The (110) facet of Gd2Al2Ga2PdPt (I4mm) was studied in ML-DFT-r2SCAN, where its work function Φ equals 3.86 eV.
Within ML-DFT-r2SCAN, the Mg-Ti-W compound MgTi12W3 (Pca21) is found to have a bare plasma frequency ωpl of 2.02 eV.
the Ca-In-Bi compound CaIn6Bi2 (C2/m) was studied in ML-r2SCAN+rVV10, where its compression modulus equals 40.7 GPa.
Within ML-r2SCAN with HSE06 band edges, substitutional Zr on the In site (Zr(In)) in ordered In0.5Al0.5N (Pmc21) (remark: further charges may be stable) is found to have a (0/+) level relative to the valence band maximum of 2.47 eV.
the Ti-Nb-Rh compound Ti2NbRh5 (Pbam) was studied in ML-DFT-r2SCAN, where its formation energy equals -0.75 eV/atom.
Within ML-r2SCAN+rVV10, ordered ScTe0.8Se0.2 (I4/mmm) is found to have a bare plasma frequency ωpl of 3.34 eV.
Within ML-DFT-r2SCAN, crystalline W3TiN4 on an a-ZrO2 substrate (remark: a learned potential made the glass; this method failed a lab check) is found to have an effective workfunction Φ_eff of 3.81 eV.
Within ML-r2SCAN+rVV10 with HSE06 band edges, substitutional N on the O site (N(O)) in Ba(OH)I (Pnma) (remark: further charges may be stable) is found to have an acceptor ionization energy (-/0) of 2.78 eV.
Within ML-DFT-r2SCAN, the indium titanium antimonide In2Ti3Sb4 (Ibam) is found to have a compression modulus of 66 GPa.
Within ML-r2SCAN+rVV10 with HSE06 band edges, orthorhombic AlInN2(010) [wurtzite (10-10)]/InSe(0001) (P63/mmc) is found to have a valence band step from the substrate to the film of -0.06 eV.
The (11-20) facet of indium antimonide In5Sb (P-62m) was studied in ML-DFT-r2SCAN, where its γ_surf equals 0.31 J/m2.
Cs8Li2Ir2Pb3F22 (P-1) was studied in ML-DFT-r2SCAN, where its hole effective mass mp* equals 33 m0.
Within ML-DFT-r2SCAN, the dilute limit of Al doping in Bi (I4/mmm) is found to have a solution energy referenced to the solute's elemental chemical potential of 0.62 eV.
Within ML-HSE06 with spin-orbit coupling, KH29C34N6O6 (C2/c) is found to have a predicted band gap Eg of 3.27 eV.
Within ML-r2SCAN+rVV10 with HSE06 band edges, substitutional C on the Te site (C(Te)) in BiSb3Te6 (R-3m) (in the growth limit that most favours this defect) (remark: further charges may be stable) is found to have a formation energy for EF in the middle of the band gap of 3.69 eV.
Li vacancy in Li2C2 (P63/mmc) (in the growth that favours it most) was studied in ML-r2SCAN with HSE06 band edges (remark: further charges may be stable), where its formation energy for EF in the middle of the band gap equals 1.58 eV.